Estimates, from a fitted model

compound | ML-estimated bandgap [eV]
Ge0.2Sn0.8Se is 0.90
AlAs0.99P0.01 is 2.17
Hg0.5Mg0.5Cr2S4 is 1.44
GaAs0.03P0.97 is 2.22
FeCoNiO4 is 1.63
Mg2Ge0.28Si0.72 is 0.75
Cs2Hg3(GeS4)2 is 2.80
RbTl3Se5 is 1.24